Estimates for ideal, clean interfaces

Calculations on Co2Al9(001) (P21/c)/Dy2O2Te(101) (I4/mmm) with ML-estimated r²SCAN+rVV10 (remark: this method failed a lab check: work of separation) yield a work per unit area to separate the interface into two free surfaces of 1.5 J/m2.
Calculations on P6222 TaGe2(10-11) on Fm-3m Ir(110) with ML-estimated r²SCAN+rVV10 yield a work per unit area to separate the interface into two free surfaces of 4.7 J/m2.
With ML-estimated r²SCAN+rVV10, we obtain for FePt(101) (P4/mmm)/Fe3C(110) (Pnma) a work per unit area to separate the interface into two free surfaces of 4.3 J/m2.
Calculations on Zr3Al3C5(0001) (P63/mmc)/Cs2TeBr6(111) (Fm-3m) with ML-estimated r²SCAN+rVV10 (remark: this method failed a lab check: work of separation) yield a work per unit area to separate the interface into two free surfaces of 1.4 J/m2.
Calculations on MgAg(100) (Pm-3m)/Cu(110) (Fm-3m) with ML-estimated r²SCAN+rVV10 yield a work per unit area to separate the interface into two free surfaces of 2.3 J/m2.
With ML-estimated r²SCAN+rVV10, we obtain for Pt2Si(100) (I4/mmm)/CrO2(110) (P42/mnm) a work per unit area to separate the interface into two free surfaces of 1.4 J/m2.
Calculations on Nb3Se4(10-10) (P63/m)/AlSb(110) (F-43m) with ML-estimated r²SCAN+rVV10 (remark: this method failed a lab check: work of separation) yield a work per unit area to separate the interface into two free surfaces of 0.8 J/m2.
Calculations on NiSi(001) (Pnma)/Cr3C(011) (Pnma) with ML-estimated r²SCAN+rVV10 yield a work per unit area to separate the interface into two free surfaces of 4.2 J/m2.
Calculations on TiO(20-1) (C2/m)/YSe(100) (Fm-3m) with ML-estimated r²SCAN+rVV10 yield a work per unit area to separate the interface into two free surfaces of 0.9 J/m2.
Calculations on Ta(110) on PbWO4(001) (scheelite structure) with ML-estimated r²SCAN+rVV10 (remark: this method failed a lab check: a work of adhesion's change between two substrates) yield a reversible work per unit area to separate the interface into two free surfaces of 1.9 J/m2.
Calculations on Ta5Ge3(101) (I4/mcm)/Pd4Se(100) (P-421c) with ML-estimated r²SCAN+rVV10 yield a work per unit area to separate the interface into two free surfaces of 4.3 J/m2.
With ML-estimated r²SCAN+rVV10, we obtain for NiO(100) (Fm-3m)/MgRh2O4(100) (Fd-3m) a work per unit area to separate the interface into two free surfaces of 1.7 J/m2.